A machine-learned model estimated all of the following values to approximate the stated functional; they are not calculations or measurements. Some random noise has been added.

Entry for the defect in germanium made by adding N at an interstitial site to the vacancy-centred Se4V cluster (remark: all defects neutral): estimated HSE06 interstitial-to-cluster binding energy = 1.0 eV.
Q: What is the estimated HSE06 pairing energy (isolated neutral defects minus neutral pair, positive if bound) for a defect pair in SiGe (F-43m) with Be at a site normally held by Ge next to a single Nb interstitial? A: 2.0 eV.
Here the neutral-pair binding energy for vanadium on the Si sublattice and La substituting for Si on neighbouring sites in SiGe, ordered as zinc blende (the real alloy is random) is given by estimated HSE06 as about 1.62 eV.
If estimated HSE06 is used for a pair of adjacent defects in silicon comprising a single Nb interstitial and a single Ag atom replacing Si, the resulting pairing energy (isolated neutral defects minus neutral pair, positive if bound) is 1.8 eV.
Estimated HSE06 predicts the neutral-pair binding energy (positive when the pair is more stable than its separate neutral parts) for a complex of the H-on-Si substitution and the Cd-on-Ge substitution at nearest-neighbour separation in SiGe to be about 1.8 eV.
In the estimated HSE06 description of W occupying one Si site directly beside substitutional Br on the Si site in SiGe, ordered as zinc blende (the real alloy is random) (remark: all defects neutral), the defect-defect binding energy is 2.0 eV.
Next is Ga occupying one Si site and one Zr atom in an interstitial position side by side in Si (Fd-3m), where estimated HSE06 puts the neutral complex binding energy at 1.78 eV.
The short answer is that the estimated HSE06 trapping energy (energy released when the neutral cluster binds one more neutral interstitial) for an extra Al atom between lattice sites trapped by the vacancy-dopant cluster P2V in germanium is about 5.07 eV.
[estimated HSE06] The binding energy (cost of moving the two defects far apart, all species neutral) for substitutional Al on the Si site paired with one Ba atom in place of a host Ge atom at nearest-neighbour distance in SiGe is 1.0 eV.
